Machine-learning estimates for real and hypothetical materials.

| compound | method | remark | predicted optical band gap Eg from the Tauc plot [eV] |
|---|---|---|---|
| Te0.67Nb0.19La0.14O2.02 glass | ML-r²SCAN with HSE06's shift | a learned potential made the glass; this method failed a lab check | 3.69 |
| Hf0.56Si0.38Al0.06O1.97 glass | ML-r²SCAN with HSE06's shift | a learned potential made the glass; this method failed a lab check | 5.87 |
| amorphous Al88Ti8Si4 oxide | ML-r²SCAN with HSE06's shift | a learned potential made the glass; this method failed a lab check | 4.32 |
| amorphous Hf78Zr17W5 oxynitride with 18% N | ML-r²SCAN with HSE06's shift | a learned potential made the glass; this method failed a lab check | 3.69 |